rhombohedral Ga₃OsGe₃ [R3̄] by ML-r2SCAN → compression modulus 95 GPa
Al₀.₄₁Hf₀.₂₉Zr₀.₂La₀.₁O₀.₅₀₆N₀.₈₂₆ glass by ML-r²SCAN+rVV10 (remark: a learned potential made the glass) → material density 6.25 g/cc
AlTe [Fmm2] by ML-HSE06+D3 → formation energy per atom -0.40 eV/atom
trigonal Re₂W₂ScC₄ [P3̄m1], (011̄2) facet by ML-r2SCAN → workfunction 4.29 eV
orthorhombic GaCdON [Pca2₁], point defect Ho_Cd by ML-HSE06 (remark: further charges may be stable; 4f levels left out) → E(1+/0) - E_VBM 1.63 eV
AlGa3P4 [P-1] by ML-r2SCAN → low-frequency dielectric constant 11.0
Y₃Si₅ on an α-Ga₂O₃(0001) substrate by ML-r2SCAN → γ_int -4.07 J m-2
Y2CuGa3 [Fmmm], (111) surface by ML-RPBE → energy of adsorption of COOH (GGA-RPBE) -1.31 eV
stannite-type ZnAg₂GeS₄, point defect Vac_S by ML-HSE06 (remark: further charges may be stable) → E(1+/0) - E_VBM 0.42 eV
rhombohedral GaH₆OsAu [R3̄] by ML-r2SCAN → hole mass 0.92 m_0
Cr(110) on a CeO₂(111) (fluorite type) substrate by ML-r²SCAN+rVV10 with HSE06 band edges → Schottky barrier height for electrons 0.61 eV
La on a ZnO(0001̄) substrate by ML-r²SCAN with HSE06 band edges (remark: this method failed a lab check) → Schottky barrier height for electrons -0.19 eV